Estimates, from a fitted model

Columns: ML-estimated band gap [eV]; ML-estimated thermal conductivity k [W/m·K]; ML-estimated volume per atom [Å³ per atom]; ML-estimated low-frequency dielectric constant; ML-estimated formation enthalpy [eV/atom]
P-3m1 Pr$_2$CBr$_2$ = 0.46, 2.1, 27.0, 16.3, -1.5
GeLi$_2$O$_4$Sr = 5.73, 3.5, 11.79, 9.5, -2.5
PSF = 3.79, 3.2, 21.0, 8.4, -1.2
KRbGeSe$_3$ = 2.27, 0.75, 32.9, 7.8, -1.0
IrGe$_3$Sb$_3$ = 0.42, 4.3, 22.6, 29.6, -0.27
Cs$_4$BiP$_3$Se$_7$ = 1.51, 0.42, 34.3, 10.2, -0.79
La0.5Sb0.5SI = 2.13, 0.58, 31.4, 28.7, -1.2
GaCo2N3 = 0.81, 25, 10.27, 18.6, -0.12
Cs$_4$Te$_7$As$_3$Bi = 0.41, 0.37, 39.6, 19.4, -0.59
GaAs$_{0.3}$P$_{0.7}$O$_4$ = 6.13, 3.5, 12.90, 6.2, -2.3
HBrCl6 = 2.89, 1.0, 25.6, 3.92, -0.11
CsCd0.04Zn3.96Sb3 = 0.40, 1.0, 27.5, 18.5, -0.25
Cu1.72Zn1.16Sn0.99Se3.4S0.6 = 1.11, 2.1, 22.6, 12.7, -0.51
Cs2ZnSn0.3Ge2.7S8 = 3.12, 0.8, 27.7, 7.8, -0.9
SrTa$_2$Ag$_2$O$_7$ = 3.21, 1.4, 13.49, 59, -2.5
Cs$_2$AgBi$_{0.73}$Sb$_{0.27}$Br$_6$ = 2.14, 0.34, 36.1, 13.3, -1.2
NaSr$_3$CoSn$_3$Se$_8$ = 1.03, 0.54, 26.7, 23.3, -1.2
Ag0.9Cu0.1Se = 0.72, 0.35, 22.5, 14.9, -0.13
K$_5$SnP$_3$ = 1.21, 1.1, 31.3, 10.6, -0.53
Mg$_{0.2}$Cu$_{0.8}$O = 1.30, 5.4, 10.14, 11.2, -1.2
Na2MnGeSe4 = 2.14, 1.1, 26.0, 10.1, -0.9
ZnGe$_{0.97}$Sn$_{0.03}$P$_2$ = 1.99, 24, 20.2, 11.8, -0.28
SnS$_{0.03}$Se$_{0.97}$ = 0.87, 1.4, 26.6, 34.5, -0.45
MnS$_{1.75}$Se$_{0.25}$O$_4$ = 3.89, 2.2, 14.74, 7.5, -1.5
Rb$_2$LiYCl$_6$ = 7.24, 0.9, 27.6, 8.3, -2.5
KBi$_{0.92}$Sm$_{0.08}$P$_2$S$_6$ = 2.31, 0.8, 24.4, 15.7, -0.64
Mo$_3$Ag$_4$Se$_{14}$ = 1.16, 1.1, 24.4, 11.1, -0.28
P6_3/mmc Sr3CeRu2O9 = 0.88, 1.9, 13.54, 23.9, -2.5
PrInMo2O7 = 1.06, 2.8, 12.81, 21.7, -2.4
indium(III) chloride = 5.10, 1.7, 26.5, 6.4, -1.4
Cd$_2$GeS$_4$ = 2.67, 1.8, 23.4, 9.6, -0.67
Gd$_2$CdS$_4$ = 2.51, 2.4, 25.1, 13.2, -1.9